Surrogate-model predictions

Calculations on the Na_i defect in the first coordination shell of substitutional In on the Hf site in monoclinic HfO2 with surrogate HSE06 yield a binding energy when E_F lies at the conduction band's bottom of 0.39 eV.
Calculations on interstitial arsenic diffusion in SiC (space group P63mc) (4H, charge +2) with ML-estimated HSE06 yield an energy barrier for diffusion (excluding formation) of 2.26 eV.